Estimates, from a fitted model

For each compound: ML-estimated Young's modulus [GPa]; ML-estimated formation enthalpy [eV per atom]; ML-estimated thermal conductivity [W/(m K)]
Zr0.44Nb0.56C: 472 -0.91 33.3
Ba2Cu16FeNd6P10: 128 -0.74 5.3
Ca2Ag(PO4)2: 84 -2.65 3.20
Gd2Al2.35Ge4.65: 92 -0.53 18.4
Zr3Ge2: 204 -0.92 14.6
Ba8GaCu6.18Ge38.82: 73 -0.31 7.5
Fe3.27Ge0.73N0.86: 182 -0.10 6.7